Machine-learning estimates, not calculations

formula; functional; remark; W_sep [J m⁻²]
Au(100) [Fm-3m] covered by HoS(100) [Fm-3m]; ML-r²SCAN+rVV10; -; 2.01
InP(110) [F-43m] covered by Ti8C5(01-15) [R-3m]; ML-r²SCAN+rVV10; this method failed a lab check: work of separation; 2.23
Ti(10-10) [P63/mmc] covered by Sb(0001) [R-3m]; ML-r²SCAN+rVV10; -; 2.76
HfS3(001) [P21/m] covered by Ti3Se4(10-10) [P63/m]; ML-r²SCAN+rVV10; this method failed a lab check: work of separation; 1.54
HoS(100) [Fm-3m] covered by IrSi(011) [Pnma]; ML-r²SCAN+rVV10; -; 1.9
GeTe(11-20) [R3m] covered by HfB12(110) [Fm-3m]; ML-r²SCAN+rVV10; this method failed a lab check: work of separation; 1.72
Ia-3 AgSbF6(110) on Fm-3m Rb2O(110); ML-r²SCAN+rVV10; -; 1.03
NbP(103) [I41md] covered by NiSi2(111) [Fm-3m]; ML-r²SCAN+rVV10; -; 1.95